Estimates, from a fitted model

Columns: ML-estimated band gap [eV]; ML-estimated polycrystalline shear modulus [GPa]; ML-estimated Debye temperature Θ_D [kelvins]; ML-estimated thermal conductivity λ [W m⁻¹ K⁻¹]; ML-estimated coefficient of thermal expansion [ppm/°C]
Sr2GaBiS5 (Cmc21): 2.31 23.6 251 0.77 13.5
CdGeN2: 2.24 76 460 21.0 4.7
LaMgPO: 2.11 49.9 405 4.05 11.6
Mn0.96Cs0.04Ga2S4: 3.51 23.5 298 3.50 8.1
K2NaBiCl6 (Fm-3m): 3.17 9.5 191 0.59 31.4
Li2Cd0.8Zn0.2SiS4: 3.66 19.4 329 2.39 10.5
LaO0.7H1.568Ti0.032: 2.13 38.2 343 2.76 12.9
Mn3In2As4: 0.70 25.8 231 3.86 12.8
MgAs3.68P0.32 (P41212): 1.10 28.5 286 2.10 9.7
Sr4Pt3O10: 1.83 53 335 3.00 11.3
Te0.98O0.02: 0.37 16.0 151 1.59 27.3
Rb4FeBr6: 3.07 7.0 142 0.69 31.3
ZnSe2O7: 4.49 24.4 318 2.75 16.8
K2SrGeS4: 3.76 14.1 243 1.32 25.3
RuGe0.03As0.97S: 1.13 104 483 12.4 8.0
Si0.23Ge0.77 (Fd-3m): 0.93 56 405 30.6 5.2
SrSe6Al2Si: 3.16 19.9 239 0.75 11.8
Mg0.33V0.99Nb0.01Se2: 0.33 31.7 269 1.91 11.7
Bi0.46As1.54Se2.58S0.42: 1.23 15.8 188 0.62 18.6
VCuS2O7 (P21/c): 2.31 24.0 364 2.39 14.7
Hf9BN13: 2.30 111 426 4.34 6.8
Na2Mo2O7: 3.50 22.8 336 2.18 20.9
BaCdSn2P4: 1.28 26.3 267 1.83 8.7
Cs0.4K0.6TmS2: 3.84 29.9 269 2.34 15.4
Sn0.39Ge0.61Se: 0.96 17.4 199 0.91 14.0
GdEr3NiS7: 1.33 39.1 285 1.13 11.6
Al0.1Fe1.9H3P3O9: 3.34 27.6 434 2.90 11.5
In0.122Ga0.878Sb0.84As0.16: 0.61 32.1 265 5.1 6.7
Br5.76Cl0.24Pb4Se: 2.61 10.0 124 0.345 28.7
Ca3.8Ba0.2OCl6: 6.82 19.0 294 1.43 23.2
LaTeP: 0.61 32.9 253 1.62 12.6
MnBi2I2O11: 2.08 36.4 286 1.34 12.9